According to ML-r²SCAN, Bi and Hf on each other's sites in Bi1 C2 Hf4 P1 [P$\bar{6}$m2] (charge: 0) has a site-exchange energy for two neighboring atoms of 5.1 eV. At the ML-r²SCAN level, Co and Be on each other's sites in Be2 Co1 S4 [Imma] (charge: 0) shows a site-exchange energy for two neighboring atoms of 0.1 eV. According to ML-r²SCAN, Sb and Sn on each other's sites in As7 Sb14 Sn3 [I$\bar{4}$2m] (charge: 0) has a site-exchange energy for two neighboring atoms of 0.0 eV. According to ML-r²SCAN+U, Sr and Mn on each other's sites in B6 Mn1 O12 Sr2 [R$\bar{3}$] (charge: 0) has a site-exchange energy for two neighboring atoms of 0.9 eV. According to ML-r²SCAN, B and Ti on each other's sites in Ti5Al8B26 [R-3m] (charge: 0) has a site-exchange energy for two neighboring atoms of 4.9 eV. According to ML-r²SCAN, Ir and V on each other's sites in Ir1 O5 V1 [C2/c] (charge: 0) has a site-exchange energy for two neighboring atoms of 1.8 eV. According to ML-r²SCAN+rVV10, La and Sb on each other's sites in LaSb$_{2}$ (lanthanum diantimonide) [Cmce] (charge: 0) has a site-exchange energy for two neighboring atoms of 2.4 eV. At the ML-r²SCAN level, Tm and Tl on each other's sites in CsCl-type TmTl (charge: 0) shows a site-exchange energy for two neighboring atoms of 1.8 eV. According to ML-r²SCAN+rVV10, Bi and Sb on each other's sites in Bi3 S6 Sb1 [P2$_{1}$/m] (charge: 0) has a site-exchange energy for two neighboring atoms of 0.0 eV. According to ML-r²SCAN, Ru and P on each other's sites in Y3Ru4P12 [Cmce] (charge: 0) has a site-exchange energy for two neighboring atoms of 3.0 eV. At the ML-r²SCAN level, Pt and Se on each other's sites in Pt5Se8 [F-43m] (charge: 0) shows a site-exchange energy for two neighboring atoms of 2.6 eV. At the ML-r²SCAN level, Ir and Sc on each other's sites in Ir1 Sc1 Zn2 [Pmmn] (charge: 0) shows a site-exchange energy for two neighboring atoms of 2.1 eV. According to ML-r²SCAN, B and Ni on each other's sites in Ag3 B2 La3 Ni2 [I4/mmm] (charge: 0) has a site-exchange energy for two neighboring atoms of 1.5 eV. At the ML-r²SCAN+rVV10 level, In and Nd on each other's sites in In1 N1 Nd3 [Pm$\bar{3}$m] (charge: 0) shows a site-exchange energy for two neighboring atoms of 4.9 eV. According to ML-r²SCAN, Cu and Fe on each other's sites in Cu1 Fe1 In2 Rh4 [P4/mmm] (charge: 0) has a site-exchange energy for two neighboring atoms of 0.0 eV. According to ML-r²SCAN, Ge and Pt on each other's sites in Sr3Pt2Zn2Ge4 [Immm] (charge: 0) has a site-exchange energy for two neighboring atoms of 0.3 eV. At the ML-r²SCAN+rVV10 level, Cd and Be on each other's sites in Be3 Cd1 Te4 [P$\bar{4}$3m] (charge: 0) shows a site-exchange energy for two neighboring atoms of -0.1 eV. According to ML-r²SCAN, Ir and Tc on each other's sites in Ir1 Tc1 [Pmma] (charge: 0) has a site-exchange energy for two neighboring atoms of 1.2 eV. At the ML-r²SCAN level, Se and Cu on each other's sites in Cu3 P1 S1 Se3 [Cm] (charge: 0) shows a site-exchange energy for two neighboring atoms of 2.5 eV. At the ML-r²SCAN level, Ta and C on each other's sites in C2 In1 Ta3 [Pmc2$_{1}$] (charge: 0) shows a site-exchange energy for two neighboring atoms of 7.6 eV. At the ML-r²SCAN level, Sb and La on each other's sites in La1 Mg2 Sb2 [Cmcm] (charge: 0) shows a site-exchange energy for two neighboring atoms of 3.7 eV. According to ML-r²SCAN, Mo and Re on each other's sites in Mo1 Re3 [P4/mmm] (charge: 0) has a site-exchange energy for two neighboring atoms of -0.1 eV. At the ML-r²SCAN level, Zn and Ag on each other's sites in Ca5Ag4Zn [P4/mmm] (charge: 0) shows a site-exchange energy for two neighboring atoms of -0.1 eV. At the ML-r²SCAN+rVV10 level, Sb and Ta on each other's sites in Bi3 S16 Sb1 Ta4 [Pm] (charge: 0) shows a site-exchange energy for two neighboring atoms of 0.9 eV. According to ML-r²SCAN+rVV10, As and Y on each other's sites in As1 O1 Y1 [P4/nmm] (charge: 0) has a site-exchange energy for two neighboring atoms of 7.1 eV. At the ML-r²SCAN+rVV10 level, Bi and Na on each other's sites in Bi1 La2 Na1 [Pnma] (charge: 0) shows a site-exchange energy for two neighboring atoms of 1.0 eV. According to ML-r²SCAN, Nb and Mo on each other's sites in Mn1 Mo1 Nb6 [I4/mmm] (charge: 0) has a site-exchange energy for two neighboring atoms of -0.1 eV. According to ML-r²SCAN, Co and Mn on each other's sites in CoMn [P4/mmm] (charge: 0) has a site-exchange energy for two neighboring atoms of 0.3 eV. At the ML-r²SCAN level, Si and Mn on each other's sites in Mn4 N2 Si1 [Cmcm] (charge: 0) shows a site-exchange energy for two neighboring atoms of 2.3 eV. At the ML-r²SCAN level, K and Na on each other's sites in Ag2 As2 K1 Na3 [Pm] (charge: 0) shows a site-exchange energy for two neighboring atoms of 0.1 eV. At the ML-r²SCAN+rVV10 level, Bi and Ge on each other's sites in Ag2BiGeTe4 [I-42m] (charge: 0) shows a site-exchange energy for two neighboring atoms of 0.4 eV. At the ML-r²SCAN level, As and Au on each other's sites in As1 Au2 Cu1 O4 [P1] (charge: 0) shows a site-exchange energy for two neighboring atoms of 2.3 eV.